Properties predicted by machine learning for possibly hypothetical materials (not calculations):

According to ML-DFT (r2SCAN), Hf6C5N [C2/m] has a reflectance at 450 nm of 36 %. According to ML-DFT (r2SCAN), CaYAgZn [P4mm] has a reflectance at 450 nm of 43 %. At the ML-DFT (r2SCAN) level, Hf4Co3Ga16 [P4/mmm] shows a reflectance at 450 nm of 54 %. At the ML-DFT (r2SCAN) level, Y3Al11Cu2Ni6 [Cmmm] shows a reflectance at 450 nm of 46 %. At the ML-DFT (r2SCAN) level, La7YMg8Zn7Pt [P-62m] shows a reflectance at 450 nm of 61 %. At the ML-DFT (r2SCAN) level, MnCr2 [Pm-3n] shows a reflectance at 450 nm of 53 %. At the ML-DFT (r2SCAN) level, La15Mg4Sb [P4/mmm] shows a reflectance at 450 nm of 64 %. At the ML-DFT (r2SCAN) level, Ca24Mn8Al3Se3 [P-31m] shows a reflectance at 450 nm of 46 %. At the ML-DFT (r2SCAN) level, La2YGaCo [Cmmm] shows a reflectance at 450 nm of 52 %. At the ML-DFT (r2SCAN) level, Ho3Ta3CoN3 [Fmm2] shows a reflectance at 450 nm of 44 %. At the ML-DFT (r2SCAN) level, TiCr3Ge2N2 [P3m1] shows a reflectance at 450 nm of 50 %. At the ML-DFT (r2SCAN) level, Hf12TlSb6Pd2C8 [I-4m2] shows a reflectance at 450 nm of 43 %. At the ML-r²SCAN+rVV10 level, BaHf4Se8 [R-3m] shows a reflectance at 450 nm of 30 %. According to ML-DFT (r2SCAN), La6CoRuSn2 [I4/mmm] has a reflectance at 450 nm of 49 %. At the ML-DFT (r2SCAN) level, CoRuZnGa [F-43m] shows a reflectance at 450 nm of 47 %. At the ML-DFT (r2SCAN) level, Ca5RhSi [Pmmm] shows a reflectance at 450 nm of 45 %. At the ML-DFT (r2SCAN) level, Ca2Pd4Sn3Sb [P-4m2] shows a reflectance at 450 nm of 38 %. According to ML-DFT (r2SCAN), Sm3GaC [Pm-3m] has a reflectance at 450 nm of 50 %. At the ML-r²SCAN+rVV10 level, Zr2Se2O [R-3m] shows a reflectance at 450 nm of 36 %. According to ML-DFT (r2SCAN), Ni4Pt5 [I4/mmm] has a reflectance at 450 nm of 66 %. According to ML-DFT (r2SCAN), BaMg2Ga2 [C2/m] has a reflectance at 450 nm of 55 %. At the ML-DFT (r2SCAN) level, Zr21Zn8Cr7Ni16Pd [P4/mmm] shows a reflectance at 450 nm of 53 %. According to ML-DFT (r2SCAN), Mg2Zn4CrAu5 [P4/mmm] has a reflectance at 450 nm of 71 %. According to ML-DFT (r2SCAN), Zn3Au2Ga4 [C2/m] has a reflectance at 450 nm of 76 %.